Surrogate-model predictions

compound & symmetry & case & theory & result \\
\hline
diamond-cubic germanium & - & Ni_{Ge}–Oᵢ pair & ML-estimated HSE06 & binding energy (positive if they attract) (Fermi level at the conduction band's bottom) 0.36 eV \\
zinc-blende GaP & F-43m & Be on Ga's site next to N on P's site & ML-HSE06 & binding energy (positive if they attract) (Be_Ga(-1) + N_P(0) → Be_Ga–N_P(-1)) 0.06 eV \\